Estimates for ideal, clean interfaces

Crystal & Method & Remark & Ideal work of separation (W_sep) [J/m^2] \\
\hline
Bi2Ru2O7 (111)/RbNdSe2 (0001) & ML-r2SCAN+rVV10 & this method failed a lab check: work of separation & 0.5 \\